Surrogate-model predictions

Formula; Method; Remark; Result
R-3m PtCoO2(0001)/Pnma distrontium germanide (010) junction; surrogate r2SCAN+rVV10; this method failed a lab check: work of separation; interface separation energy 3.82 J m-2
R-3m NaHoS2(10-11)/Fd-3m silicon(110) junction; surrogate r2SCAN+rVV10; -; interface separation energy 1.06 J m-2
Fm-3m silver(111)/F-43m copper(I) iodide (110) junction; surrogate r2SCAN+rVV10; this method failed a lab check: work of separation; interface separation energy 0.63 J m-2
Fd-3m silicon(110)/Fd-3m germanium(100) junction; surrogate r2SCAN+rVV10; -; interface separation energy 1.97 J m-2
Cc Cu2SiSe3(010) on Fd-3m Bi2Sn2O7(110); surrogate r2SCAN+rVV10; -; interface separation energy 0.92 J m-2
Pm-3m VTc(110)/P2_1/c molybdenum dioxide (100) junction; surrogate r2SCAN+rVV10; -; interface separation energy 2.76 J m-2
P-43m copper niobium selenide (100)/P-4m2 AlGaAs2(001) [zincblende (100)] junction; surrogate r2SCAN+rVV10; -; interface separation energy 0.95 J m-2
P2_1/c molybdenum dioxide (010)/I4/mcm titanium diantimonide (112) junction; surrogate r2SCAN+rVV10; -; interface separation energy 1.58 J m-2
P6_322 nickel nitride (0001)/Fm-3m barium sulfide (100) junction; surrogate r2SCAN+rVV10; this method failed a lab check: work of separation; interface separation energy 1.27 J m-2
nickel monoaluminide (110) bonded to Ca-terminated orthorhombic perovskite-structured calcium zirconate (010); surrogate r2SCAN+rVV10; this method failed a lab check: a work of adhesion's change between two substrates; work of interfacial separation per unit area 1.24 J m-2
Amm2 barium titanate (100)/Cmcm barium zinc oxysulfide (010) junction; surrogate r2SCAN+rVV10; -; interface separation energy 0.61 J m-2
R-3c alumina(0001)/P-3m1 neodymium oxysulfide (0001) junction; surrogate r2SCAN+rVV10; -; interface separation energy 1.9 J m-2